ML-DFT-r2SCAN gives hexagonal Ga2Cu2ZrHf (P-6m2) a plasma frequency of 3.0 eV.